Properties predicted by machine learning for real and hypothetical materials (not simulated directly):

At the ML-r²SCAN, quasi-harmonic to first order level, Na2TiO2S [P-62m] shows a r2SCAN-calculated average linear thermal expansivity at room temperature of 20.0 ppm/°C.